## ZnMnAl₄S₈ (C2, #5)
ML-r2SCAN and HSE06 results
maximum energy harvesting figure of merit: 0.57 GPa

## Cs₃AsSe₃ (P2₁3, #198)
ML-r2SCAN+rVV10 results
hole density-of-states effective mass: 15.7 m0

## RhCrO₃ (R-3, #148), evaluated at temperature T = 300 K
ML-r2SCAN+U results
median heat-carrier lifetime: 36.3 ps

## WP₄ (C2/c, #15)
ML-r2SCAN meta-GGA results
density of states at the Fermi level: 0.094 per eV per atom

## KBi (P4/mbm, #127)
ML-r2SCAN+rVV10 results
smallest principal Drude plasma energy ħω_p: 0.85 eV

## Na₂ZrO₃ (P2₁/c, #14)
ML-r2SCAN meta-GGA results
K: 90 GPa

## BaGd₂Sc₂O₇ (P2₁, #4)
ML-r2SCAN meta-GGA results
maximum longitudinal piezoelectric strain constant: 4.1 pC/N

## CaMgPd₂Si₂ (P-4m2, #115)
ML-r2SCAN meta-GGA results
V/N: 18.0 A^3/atom